Surrogate-model predictions for possibly hypothetical materials.

The (010) facet of SrMgB<sub>2</sub>O<sub>5</sub> (space group P1) was studied in ML-r2SCAN+rVV10, where its VBM depth below vacuum equals 6.00 eV. amorphous Si<sub>0.71</sub>Y<sub>0.22</sub>Hf<sub>0.07</sub>O<sub>1.4</sub>N<sub>0.33</sub> was studied in ML-r2SCAN+rVV10 (remark: a learned potential made the glass), where its gravimetric density equals 3.67 g cm⁻³. Within ML-r2SCAN+rVV10, LuAcS<sub>3</sub> (space group Pnma) is found to have a bulk modulus K of 78 GPa. In0.1875Al0.3125Ga0.5As/GaAs on InP(001) was studied in ML-HSE06 with spin–orbit coupling (remark: this method failed a lab check), where its ΔE<sub>c</sub> (second layer relative to the first layer) equals -0.20 eV. amorphous Si56Ni26Al18 oxide was studied in ML-r²SCAN (remark: a learned potential made the glass), where its ε(0) equals 5.69. amorphous Ta<sub>2</sub>O<sub>5</sub>-HfO<sub>2</sub>-SrO (molar ratio 35.1:41.9:23) was studied in ML-r2SCAN+rVV10 (remark: a learned potential made the glass), where its tensile modulus equals 97 GPa. Within ML-r²SCAN, Hg·NH<sub>3</sub> (space group Aem2) is found to have an average linear thermal expansion coefficient at 300 K of 23.0 ppm/K. The (0001) facet of MgHf<sub>4</sub>Nb<sub>6</sub>Sn<sub>4</sub>C<sub>8</sub> (space group R-3m) was studied in ML-r²SCAN, where its workfunction equals 4.96 eV. In0.125Al0.875P/Zn0.8125Mg0.1875S0.6875Te0.3125 on GaP(001) was studied in ML-HSE06 with spin–orbit coupling (remark: this method failed a lab check), where its ΔE<sub>v</sub> (first layer relative to the second layer) equals -0.42 eV. Within ML-r²SCAN, Ga at infinite dilution in chromium (space group P6<sub>3</sub>/mmc) is found to have an E<sub>sol</sub> relative to the pure solute element of -0.34 eV. Within ML-r2SCAN+rVV10, the (001) facet of CdAu<sub>2</sub>F<sub>8</sub> (space group C2/m) (from the bulk band edges) is found to have a VBM depth below vacuum of 9.04 eV. YLuGe6N10 (space group C2/m) was studied in ML-r²SCAN, where its static ε<sub>r</sub> equals 17.0. Within ML-r2SCAN+rVV10, amorphous Ge5S53Te42 (remark: a learned potential made the glass) is found to have an energy of formation of 0.09 eV/atom. Sr<sub>2</sub>MnO<sub>4</sub> (space group I4/mmm) was studied in ML-PBEsol+U, on the structure from r2SCAN+U, where its electronic part of the relative permittivity (ε<sub>el</sub>) equals 6.46. Co vacancy in Be3CoSe4 (space group P-43m) (in the growth that favours it most) was studied in ML-r2SCAN+rVV10 with HSE06 band edges (remark: further charges may be stable), where its energy of defect formation with the Fermi level at the gap centre equals 0.84 eV. Fm-3m BaF2(111) on Fm-3m Na2Se(111) was studied in ML-r2SCAN+rVV10 (remark: this method failed a lab check), where its W<sub>sep</sub> equals 0.37 J/m^2. Within ML-r²SCAN, Sn<sub>4</sub>O<sub>3</sub>S<sub>5</sub> (space group P2) is found to have a shear modulus of elasticity of 24.6 GPa. a film of B2 HoRh(110) on tetragonal LaOBr(001) was studied in ML-r2SCAN+rVV10 with HSE06 band edges (remark: this method failed a lab check; 4f levels left out), where its electron barrier height equals 0.83 eV. Within an ML model of a dielectric-dependent hybrid with spin–orbit coupling, the SrTi<sub>0.25</sub>Hf<sub>0.75</sub>O<sub>3</sub>/Ba<sub>0.5</sub>Sr<sub>0.5</sub>Zr<sub>0.75</sub>Sn<sub>0.25</sub>O<sub>3</sub> heterojunction, coherently strained to (001)-oriented YLuO<sub>3</sub> (remark: this method failed a lab check) is found to have a ΔE<sub>v</sub> (first layer relative to the second layer) of 0.29 eV. amorphous SiO<sub>2</sub>-Al<sub>2</sub>O<sub>3</sub>-CaO (molar ratio 75.6:16.3:8.1) was studied in ML-r2SCAN+rVV10 (remark: a learned potential made the glass), where its tensile modulus equals 75 GPa. Within ML-r²SCAN, a stack with a mixed oxide of tin (75%) and phosphorus (25%) between amorphous SiO<sub>2</sub> and amorphous HfO<sub>2</sub> (remark: a learned potential made the glass; this method failed a lab check; the HfO2 is largely crystalline) is found to have a shift in threshold voltage of -0.159 V. Within ML-RPBE, the (010) facet of Th<sub>2</sub>Ir<sub>5</sub>B<sub>4</sub> (space group Fmmm) is found to have a RPBE-calculated nitrogen adsorption energy ΔE_N* of -1.64 eV. Within ML-r2SCAN+rVV10 with HSE06 band edges, monolayer MoTe2 on MoSi2(110) (remark: this method failed a lab check) is found to have an electron barrier height of 0.51 eV. amorphous Fe<sub>62</sub>B<sub>15</sub>Sb<sub>12</sub>P<sub>11</sub> was studied in ML-r²SCAN (remark: a learned potential made the glass), where its energy of formation equals 0.06 eV/atom.